Rough figures, taken from calculations and perturbed at random.

Within the approximate DFT-r2SCAN approximation, the ε(4+/2+) − Ev for As_N-Be_Ga in wurtzite gallium nitride (P6₃mc) (remark: As_N–Be_Ga(+4) can rearrange into a lower defect; As_N–Be_Ga(+4) has rearranged away from the named sites; As_N–Be_Ga(+4) may not be converged; As_N–Be_Ga can rearrange into a lower defect) takes the value about -0.22 eV.
According to approximate DFT-r2SCAN, the ε(3+/+) − Ev for C_O-Liᵢ in quartz (silica) (P3₂21) (remark: the host may rearrange around C_O–Li_i(+3); C_O–Li_i(+3) may not be converged; C_O–Li_i(+1) is lower with its parts further apart) equals 0.5 eV.
With approximate DFT-r2SCAN, the ε(+/0) − Ev for C on B's site next to C on B's site in h-BN (P63/mmc) is about 2.7 eV.
The acceptor ionization energy (0/-) that approximate PBE0 assigns to Si_B in h-boron nitride (P6₃/mmc) is 4.87 eV.
The approximate PBE0 result for the ε(2+/-) − Ev of N_O-Si_Zr in monoclinic zirconia (P2₁/c) is 2.22 eV.
Question: For Cl_S-Re_W in tungstenite (tungsten disulfide) (P6₃/mmc), what is the ε(+/0) − Ev in approximate DFT-r2SCAN? Answer: 0.38 eV.
In the approximate PBE0 description of La_Zr-Sr_Zr in m-zirconia (remark: the host may rearrange around La_Zr–Sr_Zr(0); the host may rearrange around La_Zr–Sr_Zr(-1)), the acceptor ionization energy (0/-) is about 1.39 eV.
Our approximate DFT-HSE06 estimate of the acceptor ionization energy (0/-) for B_Ge-Vac_Ge in zinc blende SiGe (compositionally ordered alloy) (remark: B_Ge–v_Ge(0) can rearrange into a lower defect; B_Ge–v_Ge(-1) can rearrange into a lower defect) is 0.72 eV.
Applied to F_O-Ge_Ga in β-gallium oxide, approximate PBE0 gives the ε(2+/0) − Ev as about 3.53 eV.
